# Learned estimates of DFT results for known or invented materials (not simulated directly)

Task: estimate the ML-r2SCAN+rVV10 result for HfGeSe3 (Pnma) (temperature: 300).
Answer: directionally averaged lattice thermal conductivity κl at room temperature for a monoisotopic composition (Peierls–Boltzmann equation, r2SCAN) 2.55 W/m-K

Q: What does ML-DFT-r2SCAN give for Sm3HfTh2S3N5 (Amm2) (temperature: 300)?
A: The directionally averaged lattice thermal conductivity κl at room temperature for a monoisotopic composition (Peierls–Boltzmann equation, r2SCAN) is 7.1 W/m-K.